Estimates, from a fitted model

CoBi2O4 has an ML-estimated highest phonon frequency of 579 cm⁻¹ at room temperature. Here, rubidium silver bismuth chloride (Rb2AgBiCl6) has an ML-estimated highest zone-centre phonon frequency of 34 meV.